Estimates, from a fitted model

Columns: ML-estimated band gap [electron volts]; ML-estimated enthalpy of formation ΔH_f [eV/atom]; ML-estimated Debye temperature [K]
Ca3InSbP2 = 1.1, -1.0, 296
Mn₂.₀₄Zn₀.₉₆O₄ = 2.1, -2.0, 514
CeHgAsS₂ = 1.4, -1.2, 208
Zn₀.₉Co₀.₁I₂O₆ [P2₁] = 3.3, -0.68, 235
K₂Si₂Hg₃S₈ = 2.9, -0.79, 183
NiO₀.₈₇F₀.₁₃ = 3.8, -1.3, 550
LiGaTi₂O₆ = 3.7, -2.9, 586
CeTm₃S₆ = 1.5, -2.4, 283